{"compound": "orthorhombic SnTe2I6", "space_group": "Fddd, no. 70", "method": "ML-r²SCAN+rVV10", "ΔEf [eV/atom]": -0.2}
{"compound": "tetragonal Ru2MnIn", "space_group": "I4/mmm, no. 139", "method": "ML-DFT-r2SCAN", "shear modulus [GPa]": 90}